Machine-learning estimates:

Within ML-r2SCAN, Sr2Zn2SnBiO7 in I4mm (remark: without LO-TO splitting) is found to have a top zone-centre optical mode of 609 cm⁻¹. Gd4N2Te2S in C2/m was studied in ML-r2SCAN (remark: without LO-TO splitting), where its top zone-centre optical mode equals 618 cm⁻¹. Within ML-r2SCAN, Ti4Co5Cu in P4/mmm (remark: without LO-TO splitting) is found to have a top zone-centre optical mode of 319 cm⁻¹. Within ML-r2SCAN+U, Mg2ZnFeO4 in C2/c (remark: without LO-TO splitting) is found to have a top zone-centre optical mode of 587 cm⁻¹. Within ML-r2SCAN, KFeP4O12 in C2/m (remark: without LO-TO splitting) is found to have a top zone-centre optical mode of 1335 cm⁻¹. Within ML-r2SCAN+U, Bi2LaGaO6 in R3 (remark: without LO-TO splitting) is found to have a top zone-centre optical mode of 621 cm⁻¹. Ba4Ce2CrH19 in P-1 was studied in ML-r2SCAN (remark: without LO-TO splitting), where its top zone-centre optical mode equals 1535 cm⁻¹. Within ML-r2SCAN, YIn3Te6 in P2_1/m (remark: without LO-TO splitting) is found to have a top zone-centre optical mode of 177 cm⁻¹. Ag2TeOS2 in Cc was studied in ML-r2SCAN+rVV10 (remark: without LO-TO splitting), where its top zone-centre optical mode equals 654 cm⁻¹. Mg10Ga7Fe7O32 in P2/m was studied in ML-r2SCAN (remark: without LO-TO splitting), where its top zone-centre optical mode equals 727 cm⁻¹. Within ML-r2SCAN, Sr2CaBN3 in P4/mmm (remark: without LO-TO splitting) is found to have a top zone-centre optical mode of 1764 cm⁻¹. K4BN2Cl in Cmmm was studied in ML-r2SCAN (remark: without LO-TO splitting), where its top zone-centre optical mode equals 1615 cm⁻¹. Within ML-r2SCAN, ordered Ta0.5Nb0.5FeO4 in P-1 (remark: without LO-TO splitting) is found to have a top zone-centre optical mode of 840 cm⁻¹. Within ML-r2SCAN+rVV10, Tl10Hg5Ge5Te12P8 in Fdd2 (remark: without LO-TO splitting) is found to have a top zone-centre optical mode of 399 cm⁻¹. Within ML-HSE06, MgCoO3 in Fddd (remark: without LO-TO splitting) is found to have a top zone-centre optical mode of 714 cm⁻¹. Within ML-r2SCAN+U, CrTiCO5 in Pnnm (remark: without LO-TO splitting) is found to have a top zone-centre optical mode of 1506 cm⁻¹. Mg2CaMoO6 in P21/c was studied in ML-r2SCAN (remark: without LO-TO splitting), where its top zone-centre optical mode equals 810 cm⁻¹. ordered Rb0.5K1.5CdSn in P-1 was studied in ML-r2SCAN (remark: without LO-TO splitting), where its top zone-centre optical mode equals 179 cm⁻¹. Within ML-r2SCAN+rVV10, Lu3Te4 in Cmmm (remark: without LO-TO splitting) is found to have a top zone-centre optical mode of 166 cm⁻¹. Ag2Cu2SeO6 in C2/m was studied in ML-r2SCAN (remark: without LO-TO splitting), where its top zone-centre optical mode equals 658 cm⁻¹. Within ML-r2SCAN, InAsO4 in Pnma (remark: without LO-TO splitting) is found to have a top zone-centre optical mode of 934 cm⁻¹. Cu3P2S8 in P-1 was studied in ML-r2SCAN (remark: without LO-TO splitting), where its top zone-centre optical mode equals 596 cm⁻¹. Si2GeS4O2 in Pbca was studied in ML-r2SCAN (remark: without LO-TO splitting), where its top zone-centre optical mode equals 1050 cm⁻¹. CeZrIn6 in P4/mmm was studied in ML-r2SCAN+rVV10 (remark: without LO-TO splitting), where its top zone-centre optical mode equals 181 cm⁻¹. Within ML-r2SCAN+U, Ca3Fe2Ge3O12 in Ia-3d (remark: without LO-TO splitting) is found to have a top zone-centre optical mode of 817 cm⁻¹. AgAlTeS in Cc was studied in ML-HSEsol (remark: without LO-TO splitting), where its top zone-centre optical mode equals 428 cm⁻¹. Ba3Lu2O5Te in P4/mmm was studied in ML-r2SCAN (remark: without LO-TO splitting), where its top zone-centre optical mode equals 708 cm⁻¹. Within ML-r2SCAN, Li7CoN4 in P4_2/nmc (remark: without LO-TO splitting) is found to have a top zone-centre optical mode of 841 cm⁻¹. Within ML-PBEsol+U, La8CrS7O24 in Immm (remark: without LO-TO splitting) is found to have a top zone-centre optical mode of 962 cm⁻¹. C5H5NO3S in P21/c was studied in ML-r2SCAN+rVV10 (remark: without LO-TO splitting), where its top zone-centre optical mode equals 3303 cm⁻¹. Within ML-r2SCANh, MgNi3H6Cl2O6 in P-1 (remark: without LO-TO splitting) is found to have a top zone-centre optical mode of 3775 cm⁻¹. Ba7Na12MgTa4O24 in Amm2 was studied in ML-PBE0 (remark: without LO-TO splitting), where its top zone-centre optical mode equals 775 cm⁻¹.